Neural-network predictions for real and hypothetical materials (not simulated directly):

| crystal | symmetry | functional | result |
|---|---|---|---|
| MgNb₂N₃(123) surface | No. 71 | ML-r2SCAN | work function 2.80 eV |
| Sr2PdV3P4 | P-4m2 | ML-r2SCAN | plasma frequency 2.09 eV |
| Tl₂SrCeS₄ | No. 10 | ML-r²SCAN+rVV10 | mh 0.66 m_0 |
| InAl2P3 | Cc | ML-r2SCAN | predicted bandgap 1.96 eV |